Machine-learning estimates, not calculations

- Cmcm InI(010) on Pnma BaCl2(100): ML-r2SCAN+rVV10 work of separation per unit area 0.25 J/m2
- P63/mmc Lu(10-10) on Pnma Cr3C(010): ML-r2SCAN+rVV10 work of separation per unit area 4.22 J/m2
- monoclinic ZnWO₄(110) on an orthorhombic CaBr₂(010) substrate: ML-r2SCAN+rVV10 work of separation per unit area 0.69 J/m2
- hexagonal Hf(101̄0) on a tetragonal Cu₂ZnGeS₄(103) substrate: ML-r2SCAN+rVV10 (remark: this method failed a lab check: work of separation) work of separation per unit area 3.34 J/m2
- cubic Cu(111) on a cubic NdZn(111) substrate: ML-r2SCAN+rVV10 work of separation per unit area 2.56 J/m2
- cubic PdGa(100) on a trigonal Ta₂C(101̄0) substrate: ML-r2SCAN+rVV10 work of separation per unit area 4.28 J/m2
- TiO₂(110) [P4₂/mnm] on a tetragonal ZnGeAs₂(101) substrate: ML-r2SCAN+rVV10 work of separation per unit area 0.5 J/m2
- tetragonal Nb₃Si(100) on a hexagonal WN(101̄0) substrate: ML-r2SCAN+rVV10 work of separation per unit area 2.79 J/m2
- orthorhombic ZrGe₂(001) on a cubic MgPd(110) substrate: ML-r2SCAN+rVV10 work of separation per unit area 2.13 J/m2
- hexagonal AlTi₄N₃(0001) on a cubic Nb₃Sn(110) substrate: ML-r2SCAN+rVV10 work of separation per unit area 4.07 J/m2
- cubic ScRh₃(110) on a cubic PrPt₂(110) substrate: ML-r2SCAN+rVV10 work of separation per unit area 4.26 J/m2
- tetragonal FePd(001) on an orthorhombic NiSi(111) substrate: ML-r2SCAN+rVV10 work of separation per unit area 4.25 J/m2
- interface between Al(111) and Pd-terminated delafossite-type PdCoO₂(0001): ML-r2SCAN+rVV10 (remark: this method has passed no lab check, and failed one on pairs that react) interface separation energy 5.27 J/m2
- Pm-3m ScAl3(100) on F-43m YNiSb(100): ML-r2SCAN+rVV10 (remark: this method failed a lab check: work of separation) work of separation per unit area 2.47 J/m2
- orthorhombic AlInN₂(110) [wurtzite (10-10)] on a hexagonal BeO(101̄0) substrate: ML-r2SCAN+rVV10 work of separation per unit area 1.03 J/m2
- Fd-3m LuRh2(111) on P-31m PbSb2O6(11-20): ML-r2SCAN+rVV10 (remark: this method failed a lab check: work of separation) work of separation per unit area 4.01 J/m2
- cubic K₂PtCl₆(111) on a tetragonal Ba₂CaWO₆(101) substrate: ML-r2SCAN+rVV10 work of separation per unit area 0.79 J/m2
- orthorhombic NiB(111) on a tetragonal MoO₂(100) substrate: ML-r2SCAN+rVV10 work of separation per unit area 1.01 J/m2
- cubic Nb(110) on a tetragonal Ca₄P₂O(001) substrate: ML-r2SCAN+rVV10 (remark: this method failed a lab check: work of separation) work of separation per unit area 1.36 J/m2
- Fm-3m GeTe(100) on P63/mmc SrAgP(10-10): ML-r2SCAN+rVV10 work of separation per unit area 0.69 J/m2
- cubic ScNi₂(111) on a cubic ZrRu(111) substrate: ML-r2SCAN+rVV10 work of separation per unit area 5.25 J/m2
- orthorhombic Zr₂Se(110) on an orthorhombic HfSi(001) substrate: ML-r2SCAN+rVV10 work of separation per unit area 2.89 J/m2
- hexagonal Sm(0001) on an orthorhombic LaGaO₃(110) substrate: ML-r2SCAN+rVV10 (remark: this method failed a lab check: work of separation) work of separation per unit area 2.31 J/m2
- P-3m1 Ta2C(0001) on I4/mmm In(001): ML-r2SCAN+rVV10 work of separation per unit area 3 J/m2
- cubic Co₂MnSn(100) on a cubic Au(111) substrate: ML-r2SCAN+rVV10 work of separation per unit area 3.12 J/m2
- orthorhombic Ca₃GeO(121) on a tetragonal SnO₂(100) substrate: ML-r2SCAN+rVV10 work of separation per unit area 1.94 J/m2
- orthorhombic BaCu₂S₂(100) on a tetragonal LaOF(101) substrate: ML-r2SCAN+rVV10 work of separation per unit area 0.93 J/m2
- cubic NiMnSb(100) on a rhombohedral Ba₂BiSbO₆(011̄2) substrate: ML-r2SCAN+rVV10 (remark: this method failed a lab check: work of separation) work of separation per unit area 1.53 J/m2
- tetragonal YSi₂(103) on a cubic Na(110) substrate: ML-r2SCAN+rVV10 work of separation per unit area 1.02 J/m2
- hexagonal HfB₂(101̄1) on a tetragonal CuInSe₂(101) substrate: ML-r2SCAN+rVV10 (remark: this method failed a lab check: work of separation) work of separation per unit area 1.64 J/m2
- hexagonal Hf(0001) on a tetragonal Hf₂Ge(112) substrate: ML-r2SCAN+rVV10 work of separation per unit area 4.19 J/m2
- cubic PrHg(110) on a cubic La₂Hf₂O₇(110) substrate: ML-r2SCAN+rVV10 (remark: this method failed a lab check: work of separation) work of separation per unit area 1.02 J/m2